Machine-learning estimates, not calculations

formula	theory	remark	result
P4/nmm PrOI(001) deposited on Pm-3m SrTiO3(100)	surrogate r2SCAN+rVV10	-	ideal work of separation (W_sep) 0.33 J m-2
film of Ca(001) on TiSi2(010) (C49 type)	surrogate r2SCAN+rVV10	this method has passed no lab check, and failed one on pairs that react	separation work 2.08 J m-2